Estimated by a model fitted to DFT

Task: estimate the ML-estimated r2SCAN result for Cr atom at an interstitial site, q = +2 in Al2O3 (θ-phase).
Answer: hopping barrier for long-range diffusion 0.81 eV